Surrogate-model predictions

| formula | theory | remark | work of separation [J/m²] |
|---|---|---|---|
| R-3m RbLuS2(10-14) on P3121 Te(10-10) | estimated r2SCAN+rVV10 | - | 0.36 |
| hexagonal TiB2(10-12) covered by cubic LaRu2(100) | estimated r2SCAN+rVV10 | - | 4.31 |
| C2/m CuAl(11-2) on P6/mmm ScB2(10-11) | estimated r2SCAN+rVV10 | - | 3.09 |
| pyrite-type RuSe2(100) covered by cubic ZrRh3(100) | estimated r2SCAN+rVV10 | this method failed a lab check: work of separation | 2.63 |
| Li(110)/NiSi(011) (MnP type) | estimated r2SCAN+rVV10 | this method has passed no lab check, and failed one on pairs that react | 2.6 |
| P63/mmc ZrNi3(10-10) on P63/mmc Ho(0001) | estimated r2SCAN+rVV10 | - | 3.82 |
| I4/mcm Mo5Ge3(100) on P63mc GaN(10-10) | estimated r2SCAN+rVV10 | this method failed a lab check: work of separation | 1.68 |
| Li(110) on VC(001) (rock salt structure) | estimated r2SCAN+rVV10 | this method has passed no lab check, and failed one on pairs that react | 2.02 |
| monoclinic Sr2Ru3O10(100) covered by orthorhombic Cu3Ge(001) | estimated r2SCAN+rVV10 | - | 1.34 |
| rhombohedral NiTiO3(0001) covered by rock-salt LiI(111) | estimated r2SCAN+rVV10 | - | 1.14 |
| P63/mmc NbSe2(0001) on I-42d SiO2(100) | estimated r2SCAN+rVV10 | this method failed a lab check: work of separation | 0.4 |
| pyrochlore Gd2Ti2O7(110) covered by orthorhombic Ru2Si(010) | estimated r2SCAN+rVV10 | this method failed a lab check: work of separation | 1.06 |
| cubic CaSe(100) covered by cubic YMg(100) | estimated r2SCAN+rVV10 | this method failed a lab check: work of separation | 0.82 |
| tetragonal NbTe4(110) covered by cubic ScPd3(110) | estimated r2SCAN+rVV10 | - | 2.15 |
| P6/mmm YCu5(10-10) on R3m InSe(0001) | estimated r2SCAN+rVV10 | this method failed a lab check: work of separation | 1.4 |
| tetragonal K2MgH4(001) covered by orthorhombic RuB2(110) | estimated r2SCAN+rVV10 | this method failed a lab check: work of separation | 0.76 |